Surrogate-model predictions

ML-estimated HSE06 predicts that the N_Si-Pt_C pair in 4H-SiC (P63mc) has a complex binding energy, N_Si(0) + Pt_C(0) → N_Si–Pt_C(0) of 2.74 eV.
ML-predicted HSE06 gives selenium replacing an oxygen atom paired with a tin atom occupying a hafnium site in polar orthorhombic HfO2 a binding energy (Fermi level at the host's own trapped hole's level) of 0.14 eV.
ML-predicted HSE06 predicts that carbon substituting for aluminum next to a missing oxygen atom in θ-Al2O3 has a binding energy evaluated at the conduction band's bottom of 2.11 eV.